Source of all values: a machine-learned model estimating the named method's output, not calculations or measurements. Some random noise has been added.

Here the relaxed work of separation (impurity left on the energetically preferred surface) for ZrO2-ended cubic perovskite-structured BaZrO3(001) covered first with chlorine at a dose of 2.4e14 cm^-2 and then with Sb(0001) (remark: not checked against measurements) is given by estimated r2SCAN meta-GGA as 0.1 J m-2.
If estimated r2SCAN+rVV10 is used for RuAl(110) bonded to MnP-structured NiGe(011) with 1.1e15 atoms/cm² of sulfur in between (remark: this method has passed no lab check, and failed one on pairs that react), the resulting relaxed separation work (lower of the values for leaving the impurity on the film or on the substrate) is 0.82 J m-2.
The short answer is that the estimated r2SCAN meta-GGA work of separation for the CuAu(101)/B-ended aluminium diboride-structured NbB2(0001) interface with nitrogen impurities at 8.0e14 cm⁻² (remark: not checked against measurements) is about 0.2 J m-2.
When the Bi(0001)/TaN(10-10) (tungsten carbide type) stack with a sheet density of 7.9e14 sulfur atoms per cm² between the layers (remark: this method has passed no lab check, and failed one on pairs that react) is treated with estimated r2SCAN+rVV10, the relaxed work of adhesion is 0.45 J m-2.
Result for an interface holding a sheet density of 3.9e14 sulfur atoms per cm² between Ta(110) and HfO2(001) (tetragonal zirconia type) (remark: this method failed a lab check: a work of adhesion's change between two substrates), estimated r2SCAN+rVV10 level, film-substrate work of separation (including relaxation, with the impurity remaining on the surface where it is more stable): 1.0 J m-2.
Our estimated r2SCAN+rVV10 estimate of the relaxed interfacial work of separation for the Ta(110)/HfO2(001) (tetragonal zirconia type) interface with carbon at a coverage of 2/3 ML (remark: this method failed a lab check: a work of adhesion's change between two substrates) is 1.5 J m-2.
System: an interface holding 1/4 ML of sulfur between CuAu(101) and Ru-ended caesium chloride-structured RuSi(111) (remark: this method has passed no lab check, and failed one on pairs that react); functional: estimated r2SCAN+rVV10; relaxed separation energy per unit area: 1.5 J m-2.
Estimated r2SCAN+rVV10 predicts the relaxed separation work for a film of Ta(110) on C-ended antiperovskite-structured Ti3AlC(111) with magnesium at a coverage of 1/2 ML at the interface (remark: this method has passed no lab check, and failed one on pairs that react) to be about 2.4 J m-2.
The estimated r2SCAN+rVV10 work of separation for a film of Ag(111) on Ti-ended 211 MAX-structured Ti2AlC(0001) with sulfur at an areal density of 3.1 nm^-2 at the interface (remark: this method has passed no lab check, and failed one on pairs that react) is 2.0 J m-2.
Estimated r2SCAN+rVV10 predicts the work of separation for Au(001) on Fe2P-structured Pd2Si(0001) with magnesium at 1.15 monolayer coverage where the two meet (remark: this method has passed no lab check, and failed one on pairs that react) to be 2.68 J m-2.
The estimated r2SCAN meta-GGA number for the work of separation (relaxed separated slabs minus the joined interface, per unit area, with the impurity on its preferred side) of a film of Pb(111) on TaN(10-10) (tungsten carbide type) with an amount of magnesium equivalent to 0.38 ML at the interface (remark: not checked against measurements) is 0.7 J m-2.
